All values below are estimates from a machine-learned model of what the named method would give, not calculations or measurements. Some random noise has been added.

In this work, the complex binding energy (positive if bound) for neutral pair from neutral constituents for Be on Si's site next to vanadium on Ge's site in zinc-blende SiGe (F-43m, an ordered alloy) at the estimated DFT-HSE06 level is 0.8 eV.
For the dopant-decorated vacancy InV in diamond cubic silicon (#227) with one W atom in an interstitial position attached (remark: all defects neutral), we find the estimated DFT-HSE06 binding energy of the added interstitial to be 2.3 eV.
Method: estimated DFT-HSE06; property: interstitial trapping energy; structure: Mo at an interstitial site bound to a vacant site bordered by three Mg in substitutional positions in Ge (germanium) (remark: all defects neutral); value: 2.41 eV.
The predicted pairing energy (positive if bound) for neutral defects for the Cr_Ge-Auᵢ associate in Ge, using estimated DFT-HSE06, is about 1.4 eV.
The value we adopt for the estimated DFT-HSE06 complex binding energy (neutral pair from neutral constituents, positive = bound) of Nb on Si's site next to Y on Ge's site in zinc-blende SiGe (F-43m, an ordered alloy) is 3.8 eV.
The short answer is that the estimated DFT-HSE06 pairing energy for neutral defects (positive means attraction) for the Zr_Ge–V_Ge center in Ge (germanium) is 2.7 eV.
[estimated DFT-HSE06] The E_bind (energy cost of separating the pair) for neutral pair from neutral constituents for the (H_i + Ti_Ge) complex in diamond-cubic Ge is 1.57 eV.
Estimated DFT-HSE06 puts the E_b for neutral pair from neutral constituents (energy cost of separating the pair) for a complex of a Mn substitutional on Si and a Nb substitutional on Ge in zincblende Si₀.₅Ge₀.₅ (No. 216, alloy in an ordered configuration) at about 2.9 eV.
Modelling the zinc-fluorine pair (Zn_Si–F_i) in Si with estimated DFT-HSE06, one finds that the binding energy of the complex (neutral pair from neutral constituents, positive means attraction) is 1.74 eV.
The value we adopt for the estimated DFT-HSE06 interstitial detachment energy (cost of moving the added interstitial far from the cluster, all species neutral) of the complex formed when the Au interstitial joins a vacancy with four Sb on neighbouring lattice sites in diamond cubic Si (Fd-3m) is 2.24 eV.
Estimated DFT-HSE06 | S on Si's site next to Y on Si's site in zinc-blende SiGe (F-43m, an ordered alloy) | complex binding energy (positive means attraction) for neutral defects | 1.3 eV
For the Ni interstitial held at the dopant-decorated vacancy Si4V in diamond-cubic germanium (Fd-3m) (remark: all defects neutral), estimated DFT-HSE06 gives the interstitial-to-cluster binding energy as 4.1 eV.
For the binding energy Eb (neutral defects, energy released on pairing) of Pt on Si's site next to vanadium on Si's site in diamond cubic Si (Fd-3m), estimated DFT-HSE06 yields 1.8 eV.
Within the estimated DFT-HSE06 approximation, the association energy for neutral pair from neutral constituents (positive = bound) for the Au(i)-Cl(Si) complex in Si takes the value 2.7 eV.
Property: interstitial trapping energy; system: interstitial Cr attached to a monovacancy with three Mg substituted in its first shell in diamond-cubic Ge (Fd-3m) (remark: all defects neutral); estimated DFT-HSE06 value: 2.6 eV.
For a system consisting of a vacancy decorated with three As on adjacent substitutional sites in silicon after capturing a single Sc interstitial, the estimated DFT-HSE06 interstitial detachment energy (cost of moving the added interstitial far from the cluster, all species neutral) is 2.86 eV.
